Values estimated by a neural network for known or invented materials:

Calculations on a bilayer of SrB2Se6 with ML-r²SCAN+rVV10 (remark: this method failed a lab check) yield a reversible work of separation per unit interface area of 0.353 J/m².
With ML-r²SCAN+rVV10, we obtain for a bilayer of Ca2CuO2I2 (remark: this method failed a lab check) a reversible work of separation per unit interface area of 0.254 J/m².
With ML-r²SCAN+rVV10, we obtain for a bilayer of NbSe4Cl (remark: this method failed a lab check) a reversible work of separation per unit interface area of 0.279 J/m².
Calculations on bilayer ZrTeSe4 with ML-r²SCAN+rVV10 (remark: this method failed a lab check) yield a reversible work of separation per unit interface area of 0.274 J/m².
With ML-r²SCAN+rVV10, we obtain for a bilayer of FeGa2S4 (remark: this method failed a lab check) a reversible work of separation per unit interface area of 0.263 J/m².
With ML-r²SCAN+rVV10, we obtain for a bilayer of TaNiTe5 (remark: this method failed a lab check) a reversible work of separation per unit interface area of 0.347 J/m².
Calculations on bilayer KC2H3O3 with ML-r²SCAN+rVV10 (remark: this method failed a lab check) yield a reversible work of separation per unit interface area of 0.223 J/m².
With ML-r²SCAN+rVV10, we obtain for a bilayer of Ta2PtS6 (remark: this method failed a lab check) a reversible work of separation per unit interface area of 0.342 J/m².